# A fitted model's guesses for known or invented materials (not first-principles results)

According to ML-r2SCAN+rVV10, Pm-3m TaIr3(111) on R-3c Ga2O3(10-11), fit 3 (remark: this method failed a lab check) has a work of separation of 2.5 J m⁻².
According to ML-DFT (r2SCAN), the (0001) surface of Hf3Al3C5 in P63/mmc has an OH adsorption energy (r2SCAN) of -2.3 eV.
At the ML-DFT (r2SCAN) level, hexagonal U-Rh-Ga compound URhGa in P-62m shows a compression modulus of 127 GPa.
At the ML-DFT (r2SCAN) level, tetragonal Gd-Ni-Mo-Ir compound Gd3Ni4Mo3Ir2 in P-4m2 shows a ΔHf of -0.3 eV atom⁻¹.